Estimates from a network trained on simulations for possibly hypothetical materials (not simulated directly)

When B26P3 (P-1) is calculated with ML-r²SCAN (remark: without LO-TO splitting), the highest zone-center phonon is 1119 cm-1. We ran ML-r²SCAN on Na3MoN3 (Cmc2_1) (remark: without LO-TO splitting) and found that its highest zone-center phonon is 941 cm-1.